Estimates, from a fitted model

ML-estimated bulk modulus [GPa]
Al5CoYO10, 209
Mg0.98Zn0.02S, 77
Mg3Ba2P2O2 (I4/mmm), 66
HfFe0.0387Ru0.9283, 207
Ba0.92Ni4Sb9.54Sn2.46, 77
SbF5, 14.2
Tb2Sb4Zn3, 55
Cr4AlCsO14 (P2_1/c), 25.5
Nb3Bi4, 69
PrIrN3O11, 38.8
Al0.4Fe0.6O2H, 154
FeTaZr, 161
Ca0.35Yb0.34F2.65 (Fm-3m), 36.8
CoKSe2O8, 33.1
Fe0.6944Ni0.1736Ge2, 129
NaFe2P2, 63